Formula, Theory, Remark, p-type barrier height [eV]
ZnO (0001)/TiNi₂Ga interface, ML-r2SCAN with HSE06 band edges, this method failed a lab check, 3.31
"Si (111)/RhIn interface, with P segregation", ML-r2SCAN with HSE06 band edges, this method failed a lab check, 0.63
PdZn on α-Ga2O3(0001), ML-r2SCAN with HSE06 band edges, this method failed a lab check, 3.21
HfRh3 on CdSe(0001), ML-r2SCAN with HSE06 band edges, this method failed a lab check, 1.79
AlGaN₂ (0001)/Ag₃Sn interface, ML-r2SCAN with HSE06 band edges, this method failed a lab check, 2.68
AlGaN₂ (0001̄)/Ti₅Si₃ interface, ML-r2SCAN with HSE06 band edges, this method failed a lab check, 2.64
O-terminated diamond (110)/LaIr₅ interface, ML-r2SCAN with HSE06 band edges, this method failed a lab check, 1.70
AlN (0001̄)/Dy interface, ML-r2SCAN with HSE06 band edges, this method failed a lab check; 4f levels left out, 3.78
"Si (100)/Hf₅Si₃ interface, with S segregation", ML-r2SCAN with HSE06 band edges, this method failed a lab check, 0.82
AlN (101̄0)/Ta₅Si₃ interface, ML-r2SCAN with HSE06 band edges, this method failed a lab check, 3.14
Ir2P on ZnSe(001), ML-r2SCAN with HSE06 band edges, this method failed a lab check, 1.03
Ni2Si on AlGaN2(0001), ML-r2SCAN with HSE06 band edges, this method failed a lab check, 2.28
InAlAs₂ (110)/NbCr₂ interface, ML-r2SCAN with HSE06 band edges, this method failed a lab check, 0.95
ZnO (0001̄)/Ni₂In₃ interface, ML-r2SCAN with HSE06 band edges, this method failed a lab check, 2.09
Ge (100)/ScCu interface, ML-r2SCAN with HSE06 band edges, this method failed a lab check, 0.42
N-terminated diamond (100)/VRh₃ interface, ML-r2SCAN with HSE06 band edges, this method failed a lab check, 2.08
Ga₂AsSb (001)/CaGe interface, ML-r2SCAN with HSE06 band edges, this method failed a lab check, 0.52
AlGaN₂ (0001̄)/NiGe interface, ML-r2SCAN with HSE06 band edges, this method failed a lab check, 2.19
GaN (0001)/YIn interface, ML-r2SCAN with HSE06 band edges, this method failed a lab check, 2.31
Si (110)/Nb₃Sb interface, ML-r2SCAN with HSE06 band edges, this method failed a lab check, 0.73
AlN (0001)/Fe interface, ML-r2SCAN with HSE06 band edges, this method failed a lab check, 2.84
InAs (110)/ZrRu interface, ML-r2SCAN with HSE06 band edges, this method failed a lab check, 0.74
LaZn5 on Si(111), ML-r2SCAN with HSE06 band edges, this method failed a lab check, 0.70
GaSb (100)/Hf₂Si interface, ML-r2SCAN with HSE06 band edges, this method failed a lab check, 0.16
O-terminated diamond (111)/TaRh₃ interface, ML-r2SCAN with HSE06 band edges, this method failed a lab check, 1.68
Hf2Pd on Ge(110), ML-r2SCAN with HSE06 band edges, this method failed a lab check, 0.17
Si (111)/Rh₂Sn interface, ML-r2SCAN with HSE06 band edges, this method failed a lab check, 0.47
ZnO (101̄0)/RuB₂ interface, ML-r2SCAN with HSE06 band edges, this method failed a lab check, 2.70
TiZn2 on AlGaSb2(110), ML-r2SCAN with HSE06 band edges, this method failed a lab check, 0.48
ZnTe (001)/Pt₂Ga₃ interface, ML-r2SCAN with HSE06 band edges, this method failed a lab check, 0.73
Yb3Ge5 on ZnTe(001), ML-r2SCAN with HSE06 band edges, this method failed a lab check, 1.22
IrSi on c-BN(110), ML-r2SCAN with HSE06 band edges, this method failed a lab check, 2.84